Output of a DFT surrogate for known or invented materials (not calculations).

Y2PdPtO8 (P21); ML-PBEsol+U; static dielectric constant 22
CdIn3AsS4 (P1); ML-r2SCAN+rVV10; static dielectric constant 10
Mg2TaO4 (Pnnm); ML-DFT-r2SCAN; static dielectric constant 14
indium antimonate (Cmcm); ML-DFT-r2SCAN; static dielectric constant 10